Machine-learning estimates, not calculations

Formula & System & Functional & Remark & Result \\
\hline
wurtzite GaN & cadmium at a gallium site next to an oxygen interstitial & ML-HSE06 & - & binding energy in the neutral charge state 0.73 eV \\
sapphire (Al2O3) & one Zn atom in place of a host Al atom immediately neighbouring Ba occupying one Al site & surrogate HSE06 & shallow levels aren't counted & transition level below conduction band (+2/+1) 7.61 eV \\
4H-SiC & 1NN complex of Ga at a site normally held by Si with the Pd_C substitutional defect & estimated HSE06 & shallow levels aren't counted & thermodynamic +1/0 level above the valence band 1.07 eV \\
ferroelectric orthorhombic HfO2 & Ca_Hf-Y_Hf complex & estimated HSE06 & - & binding energy evaluated at mid-gap -0.3 eV \\
silicon & phosphorus substituting for silicon beside carbon replacing a silicon atom & ML-estimated HSE06 & - & binding energy with pair and constituents neutral -0.09 eV \\
monoclinic ZrO2 & first-neighbour pair formed by interstitial C and substitutional Ca on the Zr site & ML-HSE06 & shallow levels aren't counted & transition level above valence band (-3/-4) 4.14 eV \\
Hf0.5Zr0.5O2 in hafnia's polar orthorhombic form, with Hf and Zr in alternate (001) planes & Ga on Hf's site next to La on Hf's site & ML-estimated HSE06 & shallow levels aren't counted & location of ε(+1/0) above the valence band edge 0.64 eV \\